Ca3Mo2Si4O14 [C2/c]; ML-r2SCAN+U; bulk modulus 114 GPa
K2Mg2Ag4Ge3Te12 [Cm]; ML-r2SCAN; bulk modulus 23.4 GPa
RbAgAc2F8 [P-1]; ML-r2SCAN; bulk modulus 55 GPa
NaB3Se5 [P1]; ML-r2SCAN+rVV10; bulk modulus 30.7 GPa